Properties predicted by machine learning.

formula  method  remark  valence offset (film less substrate) [eV]
ZnSiAs2 (100)/Ca3VN3 (100) stack  ML-r2SCAN+rVV10 with HSE06 band edges  -  0.00
cubic CsPbBr3 (100)/ZnGa2O4 (100) stack  ML-r2SCAN+rVV10 with HSE06 band edges  -  3.39
P-3m1 MgAl2C2(0001) on P3221 SiO2(10-11), fit 2  ML-r2SCAN+rVV10 with HSE06 band edges  -  4.11
MoO3 (100)/SnO2 (100) stack, fit 3  ML-r2SCAN+rVV10 with HSE06 band edges  -  -0.80
TiNiSn (110)/NiO (100) stack  ML-r2SCAN+rVV10 with HSE06 band edges  -  1.79
Bi2OS2 (001)/CeO2 (110) stack  ML-r2SCAN+rVV10 with HSE06 band edges  -  1.48
I4/mmm Ba2ZrO4(001) on I-43m Li3NbO4(110), fit 2  ML-r2SCAN+rVV10 with HSE06 band edges  -  1.12
LiI (110)/BaZrO3 (110) stack, fit 2  ML-r2SCAN+rVV10 with HSE06 band edges  -  1.22
KN3 (100)/Bi12SiO20 (100) stack  ML-r2SCAN+rVV10 with HSE06 band edges  -  0.11
SiSe2 (010)/Cu2CdSnS4 (001) stack  ML-r2SCAN+rVV10 with HSE06 band edges  -  -1.37
KTaO3 (110)/Al2TiO5 (023) stack  ML-r2SCAN+rVV10 with HSE06 band edges  -  0.02
Sr2PdO3 (001)/ThNiSn (110) stack  ML-r2SCAN+rVV10 with HSE06 band edges  -  -1.47
rhombohedral MoS2 (0001)/Ag2GeO3 (010) stack  ML-r2SCAN+rVV10 with HSE06 band edges  -  0.29
SrO (100)/Ca2SiO4 (100) stack  ML-r2SCAN+rVV10 with HSE06 band edges  -  1.08
P42/mnm RuIn3(001) on Pnma MoO3(100)  ML-r2SCAN+rVV10 with HSE06 band edges  -  2.80
MnTiO3 (01-12)/SnS2 (0001) stack  ML-r2SCAN+rVV10 with HSE06 band edges  -  0.94
R3m MoS2(0001) on P4/nmm LaSF(101), fit 2  ML-r2SCAN+rVV10 with HSE06 band edges  -  0.77
BaO (100)/AuI (001) stack  ML-r2SCAN+rVV10 with HSE06 band edges  -  0.25
SrCl2 (110)/KDyS2 (10-14) stack  ML-r2SCAN+rVV10 with HSE06 band edges  4f levels left out  -2.20
Ba3In2O6 (001)/CsO (010) stack  ML-r2SCAN+rVV10 with HSE06 band edges  -  -1.12
Amm2 KNbO3(010) on P21/m HfSe3(001)  ML-r2SCAN+rVV10 with HSE06 band edges  -  -1.77
Fd-3m MgSc2S4(100) on I4/mmm KrF2(101)  ML-r2SCAN+rVV10 with HSE06 band edges  -  2.12
Bi2GeO5 (100)/cubic GeTe (100) stack  ML-r2SCAN+rVV10 with HSE06 band edges  -  -3.54
CdCl2 (0001)/PbF4 (001) stack  ML-r2SCAN+rVV10 with HSE06 band edges  -  2.70
monoclinic Al2O3 (100)/tetragonal BaTiO3 (100) stack, fit 4  ML-r2SCAN+rVV10 with HSE06 band edges  -  -0.05
Ca2Si (011)/InF3 (10-14) stack  ML-r2SCAN+rVV10 with HSE06 band edges  -  6.10
rhombohedral MoS2 (0001)/GaAs (111)B stack  ML-r2SCAN+rVV10 with HSE06 band edges  -  -0.91
SrF2 (110)/Bi12SiO20 (100) stack  ML-r2SCAN+rVV10 with HSE06 band edges  -  -2.87
Ibam SiS2(010) on P-4m2 Ga2AsP(100) [zincblende (110)]  ML-r2SCAN+rVV10 with HSE06 band edges  -  -1.80
ZnCl2 (010)/monoclinic Ga2O3 (100) stack, fit 2  ML-r2SCAN+rVV10 with HSE06 band edges  -  0.22
KMgF3 (100)/PbS (100) stack, fit 2  ML-r2SCAN+rVV10 with HSE06 band edges  -  -4.93
Cu2ZnGeS4 (001)/AlN (10-10) stack  ML-r2SCAN+rVV10 with HSE06 band edges  -  1.34